Q: What does ML-DFT-PBEsol give for Cd<sub>2</sub>TiIn in Fm-3m, cubic?
A: The ρ(300 K) is 33.9 μΩ·cm.

Q: What does ML-DFT (r2SCAN) give for HfNiCd<sub>5</sub> in P4/mmm, tetragonal?
A: The ρ(300 K) is 16.6 μΩ·cm.

Task: estimate the ML-DFT (r2SCAN) result for Al<sub>3</sub>In in Pm-3m, cubic.
Answer: ρ(300 K) 4.9 μΩ·cm

Q: What does ML-DFT (r2SCAN) give for Ce<sub>3</sub>NbSiB<sub>12</sub> in R-3m, rhombohedral?
A: The ρ(300 K) is 27.2 μΩ·cm.

Task: estimate the ML-DFT-PBEsol result for LuRu<sub>2</sub>Au<sub>2</sub> in C2/m, monoclinic.
Answer: ρ(300 K) 29.2 μΩ·cm

Task: estimate the ML-DFT (r2SCAN) result for Ba<sub>3</sub>Cu<sub>6</sub>Ga<sub>5</sub> in Immm, orthorhombic.
Answer: ρ(300 K) 75 μΩ·cm

Q: What does ML-DFT (r2SCAN) give for YAlGePdW<sub>8</sub> in P4/nmm, tetragonal?
A: The ρ(300 K) is 30.9 μΩ·cm.

Task: estimate the ML-DFT (r2SCAN) result for TiCr<sub>2</sub>C<sub>2</sub>H in P-3m1, trigonal.
Answer: ρ(300 K) 42.5 μΩ·cm

Q: What does ML-DFT-PBEsol give for SrCaMg in Pnma?
A: The ρ(300 K) is 26.9 μΩ·cm.

Q: What does ML-DFT (r2SCAN) give for CsGaCoAgAsPt<sub>9</sub> in I4/m, tetragonal?
A: The ρ(300 K) is 37.7 μΩ·cm.

Q: What does ML-PBEsol+SOC give for Y<sub>8</sub>MgZn<sub>2</sub>Cr in Pmma, orthorhombic?
A: The ρ(300 K) is 189 μΩ·cm.

Task: estimate the ML-DFT-PBEsol result for Au<sub>2</sub>RuGe in P6<sub>3</sub>/mmc, hexagonal.
Answer: ρ(300 K) 27.0 μΩ·cm